Neural-network predictions for real and hypothetical materials

Calculations on Ag1 As7 Ge1 Si4 [Cc] with ML-r2SCAN+rVV10 yield a mean lattice thermal conductivity with one isotope of each element at 300 K by the Boltzmann equation in r2SCAN of 3.7 W/(m K).

Calculations on Au1 In1 O4 Si1 [P222] with ML-DFT-r2SCAN yield a mean lattice thermal conductivity with one isotope of each element at 300 K by the Boltzmann equation in r2SCAN of 4.0 W/(m K).

Calculations on CaIn6O4(PO4)4 [P-1] (at 300 K) with ML-DFT-r2SCAN yield an isotopically pure lattice thermal conductivity of 1.99 W/(m K).

With ML-r2SCAN+rVV10, we obtain for Ge1 Li1 Sb1 Te3 [P3m1] (300 K) an isotopically pure lattice thermal conductivity of 1.01 W/(m K).

Calculations on As2 Ge2 Sr1 [P42mc] (temperature: 300) with ML-DFT-r2SCAN yield a mean lattice thermal conductivity with one isotope of each element at 300 K by the Boltzmann equation in r2SCAN of 1.22 W/(m K).

Calculations on Gd1 O10 Y3 Zn4 [P1] with ML-DFT-r2SCAN yield a mean lattice thermal conductivity with one isotope of each element at 300 K by the Boltzmann equation in r2SCAN of 3.3 W/(m K).

With ML-DFT-r2SCAN, we obtain for Ge1 Mg1 N2 [P-6] a mean lattice thermal conductivity with one isotope of each element at 300 K by the Boltzmann equation in r2SCAN of 80 W/(m K).

Calculations on Mg2 Te3 Zn1 [Imm2] (temperature: 300) with ML-DFT-r2SCAN yield a mean lattice thermal conductivity with one isotope of each element at 300 K by the Boltzmann equation in r2SCAN of 12.2 W/(m K).

Calculations on Al1 O7 Sc3 V1 [P63] (300 K) with ML-DFT-r2SCAN yield an isotopically pure lattice thermal conductivity of 7.3 W/(m K).

With ML-r2SCAN+rVV10, we obtain for ScGeSe3 [P-31m] (temperature: 300) a mean lattice thermal conductivity with one isotope of each element at 300 K by the Boltzmann equation in r2SCAN of 6.7 W/(m K).

With ML-r2SCAN+rVV10, we obtain for In2 Se2 Si1 Te2 Zn1 [Fmm2] a mean lattice thermal conductivity with one isotope of each element at 300 K by the Boltzmann equation in r2SCAN of 1.34 W/(m K).

With ML-DFT-r2SCAN, we obtain for As1 I1 Se2 Zn4 [I-42m] a mean lattice thermal conductivity with one isotope of each element at 300 K by the Boltzmann equation in r2SCAN of 3.8 W/(m K).